Task: estimate the ML-r2SCAN+U result for Al$_{19}$CrO$_{30}$ in P1.
Answer: second-order elastic constant C$_{66}$ 161.2 GPa

Task: estimate the ML-r2SCAN+rVV10 result for Co3HfSe8 in C2/m.
Answer: RMS Fermi velocity 3.33 ×10⁵ m/s

Task: estimate the ML-r2SCAN result for Cs$_2$O$_6$PuSr$_2$ in C2/m.
Answer: separation of the two highest valence bands in the VBM spin channel 0.981 eV

Task: estimate the ML-r2SCAN result for Fe$_5$Ga$_4$In$_5$Ni$_6$Po$_5$ in Pm.
Answer: transport spin polarization 35 %

Q: What does ML-r2SCAN+U give for K2LiMnO4 in Pbca?
A: The lattice vibrational free energy at 200 K is 45.5 meV atom⁻¹.

Task: estimate the ML-r2SCAN+rVV10 result for Pm-3m BaNbO3(100) on Pm-3m Sc3InN(100).
Answer: contact potential difference V$_{CPD}$ -0.93 eV

Q: What does ML-r2SCAN give for Sc4Pd2Zn in R-3m?
A: The shear wave velocity is 2.32 km s⁻¹.

Task: estimate the ML-r2SCAN result for Cr$_8$F$_{48}$HfMo$_7$ in R$\bar{3}$.
Answer: molecular-field ordering temperature 152 K

Q: What does ML-r2SCAN+rVV10 give for Na$_2$NiS$_4$Th in P2/m?
A: The estimated lowest direct bandgap is 1.33 eV.

Task: estimate the ML-r2SCAN+U+rVV10 result for CrF$_6$H$_2$Sb in P$\bar{1}$.
Answer: minimum lattice thermal conductivity κ$_{min}$ 0.797 W/m-K

Task: estimate the ML-r2SCAN result for Cu$_3$Fe$_2$La in P6/mmm.
Answer: interband contribution to ε$_2$ at 3 eV 11.8

Q: What does ML-r2SCAN give for Co$_2$MgSn in P4/mmm?
A: The Θ$_D$ is 422 K.

Task: estimate the ML-r2SCAN result for Al$_2$Co$_2$O$_{11}$Sr$_2$Te in Pm.
Answer: maximum local magnetic moment 1.86 μ_B

Task: estimate the ML-r2SCAN result for Au$_4$La$_2$MgSn$_3$ in P$\bar{4}$m2.
Answer: R(550 nm) 52.8 %

Q: What does ML-r2SCAN+rVV10 give for CuInSiTe4 in I-4 (at 300 K)?
A: The frequency at which the normalised accumulated lattice thermal conductivity reaches 50% is 30.9 1/cm.

Q: What does ML-r2SCAN give for Ca$_3$Ge$_3$Ni$_2$Si$_4$ in P$\bar{6}$2m?
A: The second-order elastic constant C$_{12}$ is 57 GPa.

Q: What does ML-r2SCAN+rVV10 give for Au(100) [Fm$\bar{3}$m] grown on CuBS$_2$(103) [I$\bar{4}$2d]?
A: The interface dipole Δ is 0.19 eV.

Q: What does ML-r2SCAN give for Al$_2$MnPd$_9$ in P4/mmm?
A: The R(650 nm) is 58.7 %.

Q: What does ML-r2SCAN give for MgSc2Au2 in I4/mmm?
A: The R(633 nm) is 55.6 %.

Q: What does ML-r2SCAN+SOC give for AgCsRbSb in P2$_1$/m?
A: The spin splitting of the conduction band is 0.0 meV.

Q: What does ML-r2SCAN give for PdSe$_4$Sn$_2$ in Fd$\bar{3}$m?
A: The hydrostatic bulk modulus is 67 GPa.

Q: What does ML-r2SCAN give for Ni$_4$RhZn$_4$ in I4/mmm?
A: The R(450 nm) is 50.6 %.

Q: What does ML-r2SCAN+rVV10 give for AgBaHoSe$_3$ in Cmcm (for T = 300 K)?
A: The frequency at which the normalised accumulated lattice thermal conductivity reaches 90% is 99 1/cm.

Task: estimate the ML-r2SCAN+rVV10 result for Cl$_7$ISr$_3$ in P6$_3$mc.
Answer: m*$_h$,∥c 3.6 m_e

Q: What does ML-r2SCAN give for Au$_3$Rh$_{18}$Sb$_3$Sr$_2$Y$_{10}$ in P4/mmm?
A: The R(550 nm) is 47.4 %.

Task: estimate the ML-HSE06 result for Ba$_3$Cd$_6$Mg$_3$S$_2$Te$_{10}$ in Pnma.
Answer: electronic polarisability 84 Å³ per formula unit

Q: What does ML-r2SCAN give for InNi$_4$PdSi$_3$Ti$_2$ in Cmce?
A: The volume-normalised absorption cross-section of a small spherical particle in water over 400–700 nm is 14.1 μm²/μm³.

Task: estimate the ML-r2SCAN result for Pt$_2$RhSr in R$\bar{3}$m.
Answer: R(650 nm) 66.5 %

Q: What does ML-r2SCAN give for N$_2$NiPtSr$_2$ in Pmmm?
A: The second-order elastic constant C$_{44}$ is 32.2 GPa.

Task: estimate the ML-r2SCAN result for AlAu$_5$Ca$_2$CsGaIr$_2$ in Pmmm.
Answer: ratio of bulk to shear moduli (K/G) 2.52

Task: estimate the ML-r2SCAN+rVV10 result for a (100) slab of O$_2$S in P4$_2$/mbc (from the bulk band edges).
Answer: EA 4.18 eV

Task: estimate the ML-r2SCAN result for MgNb$_3$V$_8$ in P3m1.
Answer: minimum plasma frequency 2.30 eV